Na$_4$Y$_3$ScS$_8$ in #166, neutral S vacancy, S-rich conditions; ML-r2SCAN; defect formation energy: 5.03 eV